compound, method, remark, threshold shift [V]
stack with a mixed oxide of samarium (75%) and aluminum (25%) between amorphous SiO2 and amorphous HfO2, ML-r2SCAN, a learned potential made the glass; this method failed a lab check; the HfO2 is largely crystalline, -0.39